ML estimates for possibly hypothetical materials (not simulated directly):

[ML-r²SCAN+rVV10 with HSE06 band edges] Fm-3m Ca(100) on Cmc21 Gd3GaO6(110) (remark: this method failed a lab check; 4f levels left out): electron barrier = 0.9 eV
[ML-r²SCAN] CsCdAlP2(001) surface (space group P2/m): surface energy = 0.3 J/m2
[ML-r²SCAN on a learned potential's paths] scandium oxyiodide (space group C2/m), I vacancy (V_{I}) diffusion, ion charge: 1, path: the easiest: migration barrier = 0.9 eV
[ML-r²SCAN] CaPt4Si4 (space group I4/m), (110) surface: work function = 3.1 eV
[ML-r²SCAN with HSE06 band edges] EuSi2 on Ge(110) (remark: this method failed a lab check): electron barrier = 0.6 eV
[ML-r²SCAN+rVV10] bilayer CoCl2 (remark: this method failed a lab check): work of separation = 0.21 J/m²
[ML-RPBE] Mn8Si(100) surface (space group Fmm2): adsorption energy of C by RPBE = 1.2 eV
[ML-HSE] SrFe2(Nb2O7)F2 (space group Pmmn): electronic permittivity = 3.8